Formula, Space group, Method, Adsorption energy of CO by HSE06 [eV]
(10-10)-oriented AcC9 surface, P-3m1, an ML model of the study of adsorption in HSE06 (starting from r²SCAN's structures), -1.41